At the ML-r²SCAN level, ordered CaSe0.5S1.5 (space group P212121, No. 19) shows an elastic tensor component C11 of 78 GPa.

At the ML-r²SCAN level, Ir4Ag3O14 (space group R-3m, No. 166) shows an elastic tensor component C12 of 114 GPa.